However they are worded, all statements below give machine-learned estimates of the named method's results, not calculations or measurements. Some random noise has been added.

The neutral-state binding energy that estimated HSE06 assigns to a single Se atom replacing Ge adjacent to Si on the Ge sublattice in Ge is about 0.2 eV.
Modelling a single Ru interstitial attached to a cluster of two B substituted next to a vacancy in silicon (remark: all defects neutral) with estimated HSE06, one finds that the interstitial-to-cluster binding energy is about 4.2 eV.
What does estimated HSE06 give for the pairing energy (isolated neutral defects minus neutral pair, positive if bound) of Pd at an interstitial site and vanadium substituting for Si on neighbouring sites in silicon? 1.6 eV.
As for Cl at an interstitial site and an interstitial H atom on neighbouring sites in Ge (Fd-3m), the binding energy (cost of moving the two defects far apart, all species neutral) with estimated HSE06 comes out at 1.3 eV.
Within the estimated HSE06 approximation, the total association energy (energy released when the vacancy and all dopants come together, all species neutral) for a vacancy whose nearest neighbours include two Se and one As in Si takes the value 7.2 eV.
